Surrogate-model predictions

estimated r2SCAN+rVV10 predicts that a hexagonal LaZn5 (0001)/AuCu3-type TmIn3 (100) stack has a work of interfacial separation of 2.13 J/m2. estimated r2SCAN+rVV10 gives a cubic TaC (100)/cubic YP (100) stack a work of interfacial separation of 1.13 J/m2. estimated r2SCAN+rVV10 gives a hexagonal WC (11-20)/trigonal SiO2 (10-11) stack (remark: this method failed a lab check: work of separation) a work of interfacial separation of 2.69 J/m2. estimated r2SCAN+rVV10 predicts that Fm-3m Ag(100) on I-4 ZnGa2S4(100) (remark: this method failed a lab check: work of separation) has a work of interfacial separation of 0.81 J/m2. estimated r2SCAN+rVV10 predicts that P4/mmm TiAlN2(110) [rock salt (100)] on Pm-3m SmRh(111) has a work of interfacial separation of 2.26 J/m2. estimated r2SCAN+rVV10 gives a tetragonal CuGaSe2 (103)/orthorhombic OsP2 (010) stack a work of interfacial separation of 1.32 J/m2. estimated r2SCAN+rVV10 gives I4/mmm TiH2(112) on Fm-3m YSe(100) a work of interfacial separation of 1.11 J/m2. estimated r2SCAN+rVV10 predicts that Pm-3m ThRh3(100) on Pmmn Cu3Sn(001) has a work of interfacial separation of 3.56 J/m2. estimated r2SCAN+rVV10 gives a C15 LuIr2 (111)/cubic InSb (111)A stack (remark: this method failed a lab check: work of separation) a work of interfacial separation of 2.53 J/m2. estimated r2SCAN+rVV10 predicts that an orthorhombic Ni3B (010)/orthorhombic ScAlO3 (110) stack (remark: this method failed a lab check: work of separation) has a work of interfacial separation of 1.84 J/m2. estimated r2SCAN+rVV10 predicts that P21/m NbSe3(10-1) on C2/m Y2Si2O7(010) (remark: this method failed a lab check: work of separation) has a work of interfacial separation of 0.44 J/m2. estimated r2SCAN+rVV10 gives an orthorhombic Ag2O3 (010)/trigonal Ag2BaS2 (0001) stack a work of interfacial separation of 1.35 J/m2. estimated r2SCAN+rVV10 predicts that P-62m CaAgP(10-10) on P63mc CdS(10-10) has a work of interfacial separation of 1.51 J/m2. estimated r2SCAN+rVV10 gives a cubic TbHg (100)/tetragonal Cu2WS4 (001) stack (remark: this method failed a lab check: work of separation) a work of interfacial separation of 2.4 J/m2. estimated r2SCAN+rVV10 gives a hexagonal SrPd5 (0001)/tetragonal NbTe4 (111) stack a work of interfacial separation of 2.26 J/m2. estimated r2SCAN+rVV10 predicts that a cubic RuGe (110)/orthorhombic Ca2SnO4 (101) stack has a work of interfacial separation of 1.25 J/m2. estimated r2SCAN+rVV10 predicts that a hexagonal WN (0001)/cubic BaTe (100) stack (remark: this method failed a lab check: work of separation) has a work of interfacial separation of 1.54 J/m2. estimated r2SCAN+rVV10 predicts that a hexagonal MgB2 (10-10)/orthorhombic InPO4 (001) stack (remark: this method failed a lab check: work of separation) has a work of interfacial separation of 2.11 J/m2. estimated r2SCAN+rVV10 predicts that a tetragonal Zr2Ni (110)/rhombohedral InSe (0001) stack (remark: this method failed a lab check: work of separation) has a work of interfacial separation of 2.19 J/m2. estimated r2SCAN+rVV10 gives Fm-3m Pt(110) on Im-3m Nb(111) a work of interfacial separation of 6.42 J/m2. estimated r2SCAN+rVV10 gives a B2 HoMg (100)/cubic LaZn (100) stack a work of interfacial separation of 2.46 J/m2. estimated r2SCAN+rVV10 gives Be (0001) in contact with spinel-structured ZnAl2O4 (001) (remark: this method failed a lab check: a work of adhesion's change between two substrates) a work of separation (WoS) of 0.93 J/m2. estimated r2SCAN+rVV10 gives I4/mcm TiSb2(110) on Fm-3m CaTe(100) (remark: this method failed a lab check: work of separation) a work of interfacial separation of 0.46 J/m2. estimated r2SCAN+rVV10 predicts that a fcc Co (111)/cubic Xe (110) stack (remark: this method failed a lab check: work of separation) has a work of interfacial separation of 0.28 J/m2. estimated r2SCAN+rVV10 predicts that an α-SnWO4 (010)/rhombohedral RbTbS2 (10-14) stack has a work of interfacial separation of 0.33 J/m2. estimated r2SCAN+rVV10 predicts that a tetragonal V3B2 (201)/cubic AgBr (110) stack (remark: this method failed a lab check: work of separation) has a work of interfacial separation of 1.99 J/m2. estimated r2SCAN+rVV10 predicts that Pm-3m Ba3SnO(110) on Fm-3m NiSi2(110) has a work of interfacial separation of 1.22 J/m2. estimated r2SCAN+rVV10 predicts that a tetragonal Nb5Ge3 (110)/tetragonal Hf3Te2 (001) stack has a work of interfacial separation of 1.23 J/m2. estimated r2SCAN+rVV10 gives Ni(111) on BaWO4(101) (scheelite structure) (remark: this method failed a lab check: a work of adhesion's change between two substrates) a work of separation (WoS) of 0.69 J/m2. estimated r2SCAN+rVV10 predicts that a tetragonal Hf3Ge (110)/tetragonal WO3 (001) stack (remark: this method failed a lab check: work of separation) has a work of interfacial separation of 3.47 J/m2. estimated r2SCAN+rVV10 gives Fd-3m ZrMo2(110) on Pm-3m Ba3SnO(110) a work of interfacial separation of 1.63 J/m2. estimated r2SCAN+rVV10 gives a cubic Nb3Sn (111)/cubic GaP (100) stack (remark: this method failed a lab check: work of separation) a work of interfacial separation of 3.05 J/m2.